Estimates, from a fitted model

Columns: ML-estimated Young's modulus [GPa]; ML-estimated bulk modulus B [GPa]; ML-estimated formation enthalpy [eV/atom]
Zr₀.₆₂Nb₀.₃₈C: 460, 240, -1.0
Sr0.75Ba0.25AgSb: 72, 44, -0.76
Hf₀.₀₁Ti₅.₉₉AlSiC₄ [P6₃/mmc]: 320, 170, -0.9
Ti₀.₅₄Ta₀.₂₂V₀.₂₄C₀.₄O₀.₆: 280, 220, -1.9
La0.08Ho2.92NbO7: 200, 140, -3.7
Mo₃.₅Ir₀.₅: 330, 290, -0.04
V₀.₃₇Ta₀.₆₃B₂: 560, 290, -0.68
Ti₆AlGeN₄: 300, 200, -1.5
TiPd₀.₀₁Si₀.₉₉: 250, 140, -0.78
Cr₀.₃W₀.₇: 360, 280, 0.05
NbN₀.₂₆₁O₀.₆₀₉: 340, 260, -1.8
TiGe5: 160, 100, -0.21
Zr₇CoGe₈: 210, 130, -0.8
RbGeTb3O7: 140, 110, -3.2
K₄O₅W: 51, 42, -2.1
FeH₁₄C₄N: 20, 15, -0.13
Y₃B₅O₁₂: 260, 190, -3.3
In₂Si₀.₈₅Te₄Sb₀.₁₅: 34, 26, -0.34
TmAl₃O₆: 280, 190, -3.6
Zr2.27Ni2Sn0.73: 170, 140, -0.60
Sc₄Fe₂Si₇C₃: 240, 140, -0.56
La₁₀Sn₂₁: 78, 55, -0.72
YGdDyLuSi₄O₁₄: 160, 160, -3.6
Ta₀.₂₃V₀.₇₇C: 470, 300, -0.60
Hf₄ZrC₄N: 450, 240, -1.3
NaScTaNbPtC₅: 280, 210, -0.47
Si0.76Ge0.24 [Fd-3m]: 150, 90, -0.06
Nb₀.₂₅Cr₀.₇₅C: 400, 280, -0.25
Zr₀.₈₅Nb₀.₁₅B: 360, 190, -0.9
SrMnSi: 79, 49, -0.40
Fe₀.₉Ni₀.₁: 180, 150, -0.01
GaBi2B: 73, 62, 0.22